Output of a DFT surrogate for real and hypothetical materials (not simulated directly):

At the ML-DFT (r2SCAN) level, ZnZrAs2O6 (space group Cm) shows a θD of 313 K. At the ML-DFT (r2SCAN) level, Na2Li3W15C5 (space group P6/mmm, hexagonal) shows a θD of 338 K. At the ML-r²SCAN+rVV10 level, Mo2Sb2O11 (space group R-3m) shows a θD of 359 K. At the ML-DFT (r2SCAN) level, Mg3Zn3La (space group R-3m, rhombohedral) shows a θD of 301 K. According to ML-r²SCAN+rVV10, La3SrNi2 (space group C2/m, monoclinic) has a θD of 144 K. At the ML-DFT (r2SCAN) level, Sr2AgScO4 (space group Pmn2_1, orthorhombic) shows a θD of 264 K. According to ML-r²SCAN+rVV10, GdSeI (space group Pmmn, orthorhombic) has a θD of 155 K. According to ML-DFT (r2SCAN), Ti3Ru2Rh (space group P4/mmm, tetragonal) has a θD of 445 K. At the ML-r²SCAN+U level, Pb2Fe2AlF11 (space group P3_2, trigonal) shows a θD of 265 K. At the ML-DFT (r2SCAN) level, Mg12Al3ZnFe6Pd2 (space group C2, monoclinic) shows a θD of 410 K. At the ML-r²SCAN+U level, Cu2VO3(PO4) (space group Cm) shows a θD of 420 K. At the ML-DFT (r2SCAN) level, Cu6P3Pt13Au16 (space group Cmmm, orthorhombic) shows a θD of 190 K. According to ML-r²SCAN+rVV10, Mg3Bi2 (magnesium bismuthide) (space group P-3m1, trigonal) has a θD of 188 K. At the ML-DFT (r2SCAN) level, Y5Hf2Zr4Al6Ni3Ag8 (space group Pmm2, orthorhombic) shows a θD of 317 K. According to ML-DFT (r2SCAN), Ta2Nb2Pd (space group Fmmm, orthorhombic) has a θD of 259 K. At the ML-DFT (r2SCAN) level, Zr12AgZn3 (space group P4/mmm, tetragonal) shows a θD of 304 K. At the ML-DFT (r2SCAN) level, Al4Zn3Pt3Se2 (space group Fm-3m, cubic) shows a θD of 266 K. According to ML-DFT (r2SCAN), Ir5Zn (space group C2/m, monoclinic) has a θD of 386 K. At the ML-DFT (r2SCAN) level, Nb5IrPt4 (space group P4/mmm, tetragonal) shows a θD of 378 K. According to ML-r²SCAN+rVV10, Ba2GaSbS5 (space group Pnma, orthorhombic) has a θD of 239 K. At the ML-DFT (r2SCAN) level, IrCu5Pt2 (space group I4/mmm, tetragonal) shows a θD of 301 K. According to ML-DFT (r2SCAN), Sr2Ag4GaAl3 (space group P-4m2, tetragonal) has a θD of 238 K. At the ML-DFT (r2SCAN) level, Sr8Ge2Ga (space group C2/m, monoclinic) shows a θD of 184 K. At the ML-DFT (r2SCAN) level, Ru7RhGe12 (space group P2_12_12, orthorhombic) shows a θD of 428 K.